Task: estimate the ML-r2SCAN result for melt-quenched amorphous Al₂₆.₉Si₁₂Ti₂.₅O₃₆.₉N₂₁.₇ (remark: a learned potential made the glass).
Answer: estimated band gap including tail states 2.32 eV

Q: What does ML-r2SCAN give for Tb₄Ti₃O₁₂ [No. 148]?
A: The shear modulus of elasticity is 92 GPa.

Task: estimate the ML-r2SCAN+U result for Zn₂MnSnO₆ [No. 17].
Answer: estimated band gap 1.98 eV

Q: What does ML-r2SCAN give for CeLu₄Th₃O₁₂F₄ [No. 1]?
A: The estimated band gap is 1.88 eV.

Q: What does ML-r2SCAN give for amorphous Ta60Hf24Ni16 oxide (remark: a learned potential made the glass)?
A: The low-frequency dielectric constant is 18.0.

Q: What does ML-r2SCAN give for Yb₃In₅ [No. 189]?
A: The shear modulus of elasticity is 30.0 GPa.

Task: estimate the ML-r2SCAN+rVV10 result for Fr₂K₂Ca₄BiAs₃ [No. 4].
Answer: formation energy per atom -0.97 eV/atom

Q: What does an ML model of a dielectric-dependent hybrid + spin-orbit coupling give for AgTaO3/KNbO3 on SrTiO3(001) (remark: this method failed a lab check)?
A: The conduction-band edge of the second layer above that of the first layer is -0.88 eV.

Task: estimate the ML-r2SCAN+U and HSE06 result for plutonium oxyfluoride (PuOF) [No. 129].
Answer: optical dielectric constant 3.75

Task: estimate the ML-r2SCAN+rVV10 result for Cd₃ZnSe₄(112) [No. 121].
Answer: valence band maximum below the vacuum level 5.92 eV

Q: What does ML-r2SCAN give for a MoB/ZnS(001) Schottky contact?
A: The energy per unit interface area is 1.90 J/m^2.

Task: estimate the ML-r2SCAN result for Sr₂₆CaO₂₇(211) [No. 225].
Answer: specific surface energy 1.11 J/m^2

Q: What does ML-r2SCAN give for a neutral vacant tantalum site (Va_Ta) in CsTaWN₄ [No. 166] (Ta-rich)?
A: The formation energy E_f is 9.20 eV.

Q: What does ML-r2SCAN on a learned potential's paths give for antimony vacancy (Va_Sb) diffusion in SrPtSb [No. 187] (path: the easiest)?
A: The migration energy ΔEm is 1.37 eV.

Task: estimate the ML-r2SCAN with HSE06 band edges result for a NbAl₃/diamond(001) Schottky contact (remark: this method failed a lab check).
Answer: barrier height ΦBn 4.27 eV

Task: estimate the ML-r2SCAN result for Tl₂CaPuF₈ [No. 119].
Answer: estimated band gap 1.03 eV